Estimated by a model fitted to DFT

{"compound": "HfO₂(110) (Fm3̄m) covered by YRh₂(110) (Fd3̄m)", "method": "estimated r2SCAN+rVV10", "remark": "this method failed a lab check: work of separation", "work of interfacial separation [J m-2]": 2.43}
{"compound": "K₃Sb(0001) (P6₃/mmc) covered by Be(0001) (P6₃/mmc)", "method": "estimated r2SCAN+rVV10", "remark": "this method failed a lab check: work of separation", "work of interfacial separation [J m-2]": 0.75}
{"compound": "WSi₂(001) (I4/mmm) covered by Tb(0001) (P6₃/mmc)", "method": "estimated r2SCAN+rVV10", "work of interfacial separation [J m-2]": 3.72}
{"compound": "ZnO(101̄0) (P6₃mc) covered by SrPd₅(101̄0) (P6/mmm)", "method": "estimated r2SCAN+rVV10", "remark": "this method failed a lab check: work of separation", "work of interfacial separation [J m-2]": 1.86}
{"compound": "MgGeAs₂(110) (I4̄2d) covered by CaCd₂P₂(101̄1) (P3̄m1)", "method": "estimated r2SCAN+rVV10", "work of interfacial separation [J m-2]": 0.56}
{"compound": "Fm-3m Cu(111) on Fm-3m Th(110)", "method": "estimated r2SCAN+rVV10", "work of interfacial separation [J m-2]": 2.67}
{"compound": "Pnma TiSi(210) on Fm-3m CaO(100)", "method": "estimated r2SCAN+rVV10", "remark": "this method failed a lab check: work of separation", "work of interfacial separation [J m-2]": 0.99}
{"compound": "NdGa₂(0001) (P6/mmm) covered by Mo₂C(101) (Pbcn)", "method": "estimated r2SCAN+rVV10", "work of interfacial separation [J m-2]": 3.46}